# Values estimated by a neural network for real and hypothetical materials

When Ni–Ta–P metallic glass (53 at.% Ni, 37 at.% Ta and 10 at.% P) is calculated with ML-DFT-r2SCAN (remark: a learned potential made the glass), the formation energy is -0.26 eV/atom.
We ran ML-DFT-r2SCAN on crystalline Ag3Pt on amorphous HfO2 with 2 O/nm² between them (remark: a learned potential made the glass) and found that its unrelaxed work of separation is 1.91 J/m².
When a neutral Se vacancy in Th5GeSe4 (Immm) (Se-rich) is calculated with ML-r2SCAN+rVV10, the defect formation energy is 4.46 eV.
We ran ML-r2SCAN+U on the (100) BaCoO5As surface (P-1) and found that its surface energy is 0.55 J/m².
When NbP2S8 (P-4n2) is calculated with ML-DFT-HSE06, the electronic permittivity is 4.63.
We ran ML-DFT-r2SCAN on a-Si0.67Ta0.22Sc0.11Ox (remark: a learned potential made the glass) and found that its formation energy is -2.99 eV/atom.
We ran ML-r2SCAN+rVV10 on CrGeOS (Amm2) and found that its plasma frequency is 3.65 eV.
When the HgCdTe2 (001) [zincblende (100)]/Mg2NF (001) interface is calculated with ML-r2SCAN+rVV10 with HSE06 band edges, the valence offset (film less substrate) is 0.67 eV.
When GaSb/In0.125Ga0.875As0.4375Sb0.5625, coherently strained to (001)-oriented GaSb is calculated with ML-HSE06+SOC (remark: this method failed a lab check), the hole barrier from the first layer into the second is 0.10 eV.
We ran ML-DFT-r2SCAN on In2Pd2Sr3 (Pbcm) and found that its energy of formation is -0.67 eV per atom.
When Y4Li9H3O12 (P2/m) is calculated with ML-DFT-r2SCAN, the hole mass is 3.8 m_e.
We ran ML-DFT-r2SCAN on Y dissolved in Al at 550 K and found that its free energy of segregation to grain boundaries is -0.93 eV.